# Properties predicted by machine learning

ML-r²SCAN gives La2Ge3N4 [P-421m] a high-frequency dielectric constant ε_∞ (r2SCAN) of 8.3.
ML-r²SCAN predicts that HgZn3Se4 [Pmn21] has a high-frequency dielectric constant ε_∞ (r2SCAN) of 7.24.
ML-r²SCAN predicts that K4SeCl2 [I41/amd] has a high-frequency dielectric constant ε_∞ (r2SCAN) of 2.55.
ML-r²SCAN gives Sr4La4Bi2IClO8 [Cmmm] a high-frequency dielectric constant ε_∞ (r2SCAN) of 6.10.
ML-r²SCAN gives K2Zn(CO3)2 [R-3m] an electronic contribution to the dielectric constant of 2.65.
ML-HSE06 gives Sr2CuIrO6 [I4/m] an electronic contribution to the dielectric constant of 6.63.
ML-r²SCAN predicts that HgBeTeS [R3m] has a high-frequency dielectric constant ε_∞ (r2SCAN) of 8.6.
ML-r²SCAN gives BaCd3Te4 [P4/n] a high-frequency dielectric constant ε_∞ (r2SCAN) of 7.24.
ML-r2SCAN and HSE06 predicts that SrCuP2O7 [P21/c] has an electronic contribution to the dielectric constant of 2.78.
ML-HSE06 predicts that InGdBr6 [Pmma] has an electronic contribution to the dielectric constant of 3.68.
ML-HSE06 predicts that SrSeF6 [R-3] has an electronic contribution to the dielectric constant of 2.33.
ML-HSE06, on the structure from r2SCANh predicts that lead(II) titanate [P312] has a high-frequency dielectric constant (HSE06) of 5.23.
ML-r²SCAN predicts that Hf15WO32 [P1] has an electronic contribution to the dielectric constant of 4.74.
ML-r²SCAN predicts that SrCaS2 [P4/mmm] has a high-frequency dielectric constant ε_∞ (r2SCAN) of 4.45.
ML-r²SCAN gives K3Rb2Zr3Ni2Te10 [R32] a high-frequency dielectric constant ε_∞ (r2SCAN) of 8.5.
ML-r²SCAN gives Na3LiZr2S6 [C2/m] a high-frequency dielectric constant ε_∞ (r2SCAN) of 5.66.